Rough figures, taken from calculations and perturbed at random

β-Ga2O3, Ca atom occupying a Ga site next to an extra, interstitial H atom by approximate HSE06 => binding energy with pair and constituents neutral 4.14 eV